Estimated by a model fitted to DFT

crystal; space group; case; functional; result
SiC; P63mc; As_C–V_C pair, q = -2, 4H; estimated r2SCAN; kinetic barrier to long-range diffusion 3.46 eV
Ga2O3; -; vacancy-mediated P_Ga (V_Ga partner) carrying total charge -1, β-phase; surrogate HSE06; long-range migration barrier 3.67 eV
BeO; -; +2 state of mobile interstitial Fe, wurtzite; estimated r2SCAN; migration energy 1.37 eV
rutile GeO2; -; vacancy-mediated Ca_Ge (V_Ge partner) with charge -6; ML-predicted HSE06; activation energy for migration 2.47 eV
TiO2; I41/amd; interstitial iron diffusion, anatase, charge +2; ML-r2SCAN; migration enthalpy 0.83 eV
Ge; Fd-3m; Na(Ge) diffusing via V(Ge) in charge state -2, diamond-cubic; ML-estimated r2SCAN; diffusion barrier 1.83 eV
Al2O3; R-3c; Fe_int with charge 0, corundum; estimated HSE06; diffusion barrier 1.92 eV
LaAlO3; R-3c; diffusing W interstitials [+4], rhombohedral; surrogate r2SCAN; migration energy 3.22 eV
wurtzite ZnO; -; Ti(Zn) diffusing via V(Zn) in the 0 charge state; ML-estimated r2SCAN; activation energy for migration 1.46 eV
In2O3; Ia-3; interstitially diffusing W, q = +6, bixbyite; ML-predicted r2SCAN; energy barrier for diffusion (excluding formation) 1.79 eV
CdTe; F-43m; F migration by the interstitial mechanism, zinc-blende, charge -1; ML-estimated r2SCAN; diffusion barrier 1.01 eV
HfO2; P21/c; migration of interstitial I, monoclinic, charge +1; surrogate HSE06; migration energy 1.89 eV